# Learned estimates of DFT results for possibly hypothetical materials

ML-r²SCAN+rVV10 with HSE06 band edges run on R-3m PdCoO2(0001) on I41/a HfGeO4(001) (remark: this method failed a lab check) finished: electron injection barrier = 2.3 eV
ML-r²SCAN run on rhombohedral Bi4 Co1 V4 (R-3m, No. 166) finished: estimated electronic band gap = 0.0 eV
ML-r²SCAN run on triclinic CsC4O3Cl2H4I (P-1, No. 2) finished: shear modulus of elasticity = 5 GPa
ML-r²SCAN+rVV10 run on a-Si0.83P0.17O1.676N0.273 (remark: a learned potential made the glass) finished: formation energy relative to the pure elements = -2.5 eV/atom
ML-r²SCAN run on triclinic Al4 Ga3 Mg1 Sn9 (P-1, No. 2), paired Ga-on-Sn and Sn-on-Ga antisites, charge: 0 finished: E_f (close antisite pair) = -0.1 eV
ML-r²SCAN with HSE06 band edges run on tetragonal Ni1 O6 Sr2 Te1 (I4/m, No. 87), tantalum dopant on a strontium site (TaSr) (remark: further charges may be stable) finished: charge-state transition level (+/0) referenced to the VBM = 3.2 eV
ML-r²SCAN run on monoclinic Ag1 Ga1 S4 Si1 (Pc, No. 7), (11-1)-oriented surface finished: ionization potential (IP) = 6.2 eV
ML-r²SCAN with HSE06's shift run on a-Si0.71Al0.29O0.966N0.592 (remark: a learned potential made the glass; this method failed a lab check) finished: estimated Tauc gap energy ET = 5.4 eV
ML-r²SCAN run on a-(Ga2O3)0.524(In2O3)0.381(ZnO)0.095 (remark: a learned potential made the glass) finished: DC dielectric constant = 14
ML-r²SCAN run on Ag6Au5Ga (Immm) finished: ΔHf = -0.1 eV/atom
ML-r²SCAN run on Cs2KBr3 (I213) finished: ΔHf = -2.0 eV/atom
ML-PBEsol run on orthorhombic As2 Cd1 Rb1 Ti1 (Pbcm, No. 57), (100)-oriented surface finished: vacuum work function = 2.6 eV
ML-PBEsol run on hexagonal Sn3 Zr5 (P6_3/mcm, No. 193) finished: estimated electronic band gap = 0.0 eV
ML-r²SCAN run on Sc23In3Ag17 (C2/m) finished: shear modulus of elasticity = 34 GPa
ML-r²SCAN+U+rVV10 run on K3Mg2Br2Cl5 (I4/mmm) finished: electron effective mass m* = 0.4 m₀
an ML model of the study of a defect (r²SCAN+rVV10, against HSE06's band edges, with one trapped carrier's self-interaction removed) run on orthorhombic ordered Hg0.25Zn0.75Se (Pmn2_1, No. 31), arsenic dopant on a selenium site (AsSe) (remark: further charges may be stable) finished: defect formation enthalpy at mid-gap EF under the growth conditions most favourable to the defect = 1.0 eV